Properties predicted by machine learning for possibly hypothetical materials (not simulated directly)

With ML-r²SCAN+U, we obtain for BiAuO2 (Cmcm) a shear modulus of 18.2 GPa.

Calculations on the 1L molybdenum diselenide/iridium(110) interface with ML-r²SCAN+rVV10 yield a unrelaxed work of separation of 1.62 J/m².

Calculations on RbPW3O12 (P-31m) with ML-DFT-r2SCAN yield a hole mass of 3.21 m_e.

With ML-DFT-r2SCAN, we obtain for orthorhombic ClOF (#62) a bulk modulus of 10.2 GPa.

With ML-r²SCAN+rVV10, we obtain for triclinic ICl₂ (#1) a mean electron effective mass of 2.05 m_e.

With ML-DFT-HSE06, we obtain for the (110) surface of Tl2TeO4 (P42/mbc) (from the bulk band edges) an ionization energy of 5.58 eV.

With ML-r²SCAN+rVV10 with HSE06 band edges, we obtain for the 1L bismuth oxybromide/zirconium ditelluride interface (remark: this method failed a lab check) an electron barrier of 0.13 eV.

With ML-DFT-PBEsol, we obtain for triclinic AuRuV₂ (#1) a phonon-limited resistivity at 300 K of 74 μΩ cm.